Crystal; Space group; Case; Theory; Remark; Result
NaAsTe2; C2/c; (111) surface; ML-r2SCAN+rVV10; -; surface energy 0.3 J/m²
melt-quenched amorphous 82SiO₂-18SrO (mol%); -; -; ML-hybrid DFT (HSE06); a learned potential made the glass; estimated gap with tail states 5.4 eV
LiHf2TaGeN6; P-43m; -; ML-DFT (r2SCAN); -; estimated band gap 0.9 eV
Co; Im-3m; dilute Ir solute; ML-DFT (r2SCAN); -; heat of solution from its element 0.3 eV
La4Ge3S12; R3c; -; ML-DFT (r2SCAN); -; mean electron effective mass 3 electron masses
intermetallic Ba₃HfPtAu; Cmmm, no. 65; -; ML-DFT (r2SCAN); without LO-TO splitting; highest zone-center phonon frequency 158 cm⁻¹
Ra₂ScNbO₆ (radium scandium niobium oxide); C2/m, no. 12; -; ML-hybrid DFT (HSE06); -; estimated band gap 4.3 eV
two-layer VOI₂ slab; -; -; ML-r2SCAN+rVV10; this method failed a lab check; work of separation 0.26 J/m²
Ca2LaCu2ScO7; P1; -; ML-DFT (r2SCAN); -; formation energy -2.7 eV per atom
Ba₂LaWO₆ (barium lanthanum tungsten oxide); P2₁/c, no. 14; -; ML-r2SCAN+U; -; shear modulus 43 GPa
Li3Am2BiO8; I4/mmm; -; ML-DFT (r2SCAN); -; hole mass 4 m_e
melt-quenched amorphous As₃₈Si₁₇In₁₂Se₃₃; -; -; ML-r2SCAN+rVV10; a learned potential made the glass; Young's modulus 28 GPa
In6Bi2Te9Se3; C2; neutral Bi vacancy, Bi-rich; ML-r2SCAN+rVV10; -; formation energy 2.1 eV
SrCN₂ (strontium carbodiimide); R3̄c, no. 167; -; ML-hybrid DFT (HSE06); -; electronic permittivity 2.9
R32 Ni3S2(01-12) on F-43m AlSb(100), fit 4; -; -; ML-r2SCAN+rVV10 with HSE06 band edges; this method failed a lab check; electron barrier 1.2 eV
melt-quenched amorphous In₂₂Ge₁₅S₆₃; -; -; ML-r2SCAN+rVV10; a learned potential made the glass; formation energy -0.5 eV/atom